Estimates for ideal, clean interfaces

## Ta₂Si(101)/Pd₂₀Te₇(011̄2) interface
estimated r2SCAN+rVV10 results
work of separation: 3.6 J/m²

## Pm-3m CoGa(110) on Fm-3m Ni(100)
estimated r2SCAN+rVV10 results
work of separation: 4 J/m²

## I-4 Ni3P(110) on R-3m Bi(0001)
estimated r2SCAN+rVV10 results
work of separation: 1 J/m²

## Ru(0001)/Te₂O₅(001) interface
estimated r2SCAN+rVV10 results
remark: this method failed a lab check: work of separation
work of separation: 1.5 J/m²

## R-3m RbTmS2(10-11) on Im-3 IrSb3(110)
estimated r2SCAN+rVV10 results
work of separation: 1 J/m²

## ScAl₃(100)/Co₂MnGa(100) interface
estimated r2SCAN+rVV10 results
work of separation: 5.2 J/m²

## Ti₅Te₄(100)/GaPO₄(101̄0) interface
estimated r2SCAN+rVV10 results
remark: this method failed a lab check: work of separation
work of separation: 0.6 J/m²

## WTe₂(001)/Ni₂Si(001) interface
estimated r2SCAN+rVV10 results
work of separation: 1 J/m²

## Cu₃Sn(001)/Mg₃NF₃(100) interface
estimated r2SCAN+rVV10 results
remark: this method failed a lab check: work of separation
work of separation: 0.9 J/m²

## hexagonal Co(0001)/LaPd₃(110) interface
estimated r2SCAN+rVV10 results
work of separation: 3.1 J/m²

## Fddd RuAl2(001) on I4/mmm Th2N2Te(103)
estimated r2SCAN+rVV10 results
work of separation: 1.5 J/m²

## Ho(0001)/SrF₂(111) interface
estimated r2SCAN+rVV10 results
remark: this method failed a lab check: work of separation
work of separation: 0.7 J/m²

## Fd-3m ZrMo2(111) on P63/mmc Er(10-10)
estimated r2SCAN+rVV10 results
work of separation: 3.8 J/m²

## Ta₂B(001)/SrO(100) interface
estimated r2SCAN+rVV10 results
remark: this method failed a lab check: work of separation
work of separation: 1.2 J/m²

## HoHg(111)/SnTe(111) interface
estimated r2SCAN+rVV10 results
remark: this method failed a lab check: work of separation
work of separation: 2.2 J/m²

## rhombohedral CuAlO₂(011̄2)/Ag₃PO₄(110) interface
estimated r2SCAN+rVV10 results
work of separation: 1.1 J/m²